Provenance: each value below was estimated by a machine-learned model emulating the named method, and none was calculated or measured. Some random noise has been added.

The entry for the nearest-neighbour pair of a single H atom replacing O and the Mo_In substitutional defect in In2O3 (Ia-3) records the ML-predicted HSE06 pairing energy (isolated neutral defects minus neutral pair, positive if bound) as about -0.8 eV.
ML-predicted HSE06 predicts the defect-defect binding energy for SiO2 with substitutional P on the Si site sitting right next to a single Bi atom replacing Si (remark: all defects neutral) to be about 3.0 eV.
The entry for a defect pair in bulk 2H-MoS2 with the Sb-on-S substitution next to Sb substituting for Mo records the ML-predicted HSE06 binding energy (energy released when two neutral defects form a neutral pair) as about 0.4 eV.
Applied to a pair of adjacent defects in rutile SnO2 comprising one Mn atom in place of a host Sn atom and an empty Sn lattice site, ML-predicted HSE06 gives the neutral-pair binding energy as 2.55 eV.
For CeO2 with the Mn_Ce substitutional defect sitting right next to a single Cl atom replacing O, the neutral complex binding energy at the ML-predicted HSE06 level of theory is 2.66 eV.
ML-predicted HSE06 | the Re-on-Ga substitution and interstitial Al in adjacent positions in the GaN (P63mc) lattice | pairing energy (isolated neutral defects minus neutral pair, positive if bound) | 0.3 eV
Entry for a complex of an extra Zr atom between lattice sites and H occupying one N site at nearest-neighbour separation in AlN: ML-predicted HSE06 pairing energy (isolated neutral defects minus neutral pair, positive if bound) = 2.6 eV.
With the ML-predicted HSE06 functional, the binding energy (separated minus paired, all defects neutral) for the Y_Hf substitutional defect and the P_Hf substitutional defect side by side in Hf0.5Zr0.5O2 in hafnia's polar orthorhombic form, with Hf and Zr in alternate (001) planes works out to 5.16 eV.
The table lists the ML-predicted HSE06 pair binding energy (energy of the isolated neutral defects minus that of the neutral pair) for ZrSiO4 (I41/amd) with an extra S atom between lattice sites sitting right next to the N_O substitutional defect as 2.3 eV.
